Surrogate-model predictions

{"formula": "A-type La2O3", "case": "phosphorus on the oxygen site paired with a Fe_i interstitial", "xc": "ML-estimated HSE06", "binding energy of the neutral pair [eV]": 1.55}
{"formula": "zinc-blende SiGe", "sg": "F-43m", "case": "C on the Si site paired with Pt replacing a Ge atom, an ordered alloy", "xc": "ML-predicted HSE06", "binding energy evaluated at the valence band's top [eV]": 0.39}
{"formula": "h-BN", "sg": "P63/mmc", "case": "In substituting for B directly beside Cd substituting for B", "xc": "surrogate HSE06", "Fermi-level-dependent binding energy at mid-gap [eV]": 0.01}
{"formula": "silicon", "case": "Ag on Si's site next to Al on Si's site", "xc": "estimated HSE06", "binding energy (attraction positive) for Ag_Si(0) + Al_Si(-1) → Ag_Si–Al_Si(-1) [eV]": 0.75}